Surrogate-model predictions

{"compound": "film of tetragonal FeNi(001) on perovskite Ti3AlC(100)", "method": "estimated r2SCAN+rVV10", "interfacial work of separation [J/m^2]": 3.77}
{"compound": "film of fluorite CaF2(111) on orthorhombic GeAsSe(001)", "method": "estimated r2SCAN+rVV10", "interfacial work of separation [J/m^2]": 0.22}
{"compound": "film of tetragonal FePt(001) on tetragonal WO3(001)", "method": "estimated r2SCAN+rVV10", "remark": "this method failed a lab check: work of separation", "interfacial work of separation [J/m^2]": 1.46}
{"compound": "film of D03 Fe3Al(110) on cubic LuPd(110)", "method": "estimated r2SCAN+rVV10", "interfacial work of separation [J/m^2]": 2.88}
{"compound": "La(001) on B-ended ScB2(11−21) (aluminium diboride structure)", "method": "estimated r2SCAN+rVV10", "remark": "this method has passed no lab check, and failed one on pairs that react", "interfacial work of separation [J/m^2]": 3.37}
{"compound": "P63/mmc MnBi(10-10) on P42/mnm CoF2(101)", "method": "estimated r2SCAN+rVV10", "remark": "this method failed a lab check: work of separation", "interfacial work of separation [J/m^2]": 0.91}
{"compound": "film of cubic La(100) on C49 ZrSi2(001)", "method": "estimated r2SCAN+rVV10", "interfacial work of separation [J/m^2]": 2.6}
{"compound": "film of hexagonal Ti(0001) on hexagonal CdSe(0001)A", "method": "estimated r2SCAN+rVV10", "remark": "this method failed a lab check: work of separation", "interfacial work of separation [J/m^2]": 2.33}
{"compound": "RuO2(110)–Cu3Au(111) interface", "method": "estimated r2SCAN+rVV10", "remark": "this method has passed no lab check, and failed one on pairs that react", "interfacial work of separation [J/m^2]": 1.7}
{"compound": "film of hexagonal FeSn(0001) on hexagonal WSe2(0001)", "method": "estimated r2SCAN+rVV10", "remark": "this method failed a lab check: work of separation", "interfacial work of separation [J/m^2]": 0.36}
{"compound": "film of hexagonal Be(10-10) on cubic Cs2TeBr6(111)", "method": "estimated r2SCAN+rVV10", "remark": "this method failed a lab check: work of separation", "interfacial work of separation [J/m^2]": 0.59}
{"compound": "film of orthorhombic Ta5B6(010) on tetragonal Ti5Si4(001)", "method": "estimated r2SCAN+rVV10", "interfacial work of separation [J/m^2]": 4.58}